Surrogate-model predictions for known or invented materials (not simulated directly).

We ran ML-r²SCAN+rVV10 on the I4/mmm calcium peroxide (001)/F-43m indium arsenide (110) interface (remark: this method failed a lab check) and found that its work per unit area to separate the interface into two free surfaces is 0.6 J/m2.
We ran ML-r2SCAN meta-GGA on the (110) surface of Mg3GaSi4W (space group Immm) and found that its surface formation energy is 0.9 J/m2.
We ran ML-r²SCAN+rVV10 on amorphous aluminum hafnium titanium scandium oxide (Al0.39Hf0.29Ti0.19Sc0.13O1.74) (remark: a learned potential made the glass) and found that its energy of formation ΔE_f is -3.5 eV per atom.
We ran ML-r²SCAN+rVV10 with HSE06 band edges on phosphorene monolayer on a thallium(0001) electrode (remark: this method failed a lab check) and found that its n-type SBH is 0.3 eV.
When Fm-3m rubidium chloride (100) covered by I4/mmm tungsten disilicide (110) is calculated with ML-r²SCAN+rVV10 with HSE06 band edges (remark: this method failed a lab check), the n-type SBH is 2.2 eV.
When rhombohedral B1 N2 Pu1 (space group R-3c, no. 167) is calculated with ML-r²SCAN+rVV10, the bulk modulus B_0 is 160 GPa.
When tetragonal Al1 Cd2 Co1 Se4 (space group I-42m, no. 121) is calculated with ML-r²SCAN+rVV10, the modulus of rigidity (G) is 18 GPa.
When the P-6m2 tungsten mononitride (10-10)/I4mm PZT 50/50 (110) [perovskite (100)] interface is calculated with ML-r²SCAN+rVV10 (remark: this method failed a lab check), the work per unit area to separate the interface into two free surfaces is 1.6 J/m2.